formula; symmetry; system; theory; work function [eV]
Hf2Fe3Ni4; C2/m; (130) surface; ML-r2SCAN; 4.1
trigonal C2Sb2Ti3Zr; P3m1, No. 156; (11-20) surface plane; ML-r2SCAN; 3.8
cubic As27AuGa26; F-43m, No. 216; (100) surface plane; ML-r2SCAN+rVV10; 5.0
tetragonal Ac3Rh4Si4; I4/mmm, No. 139; (001) surface plane; ML-r2SCAN; 2.2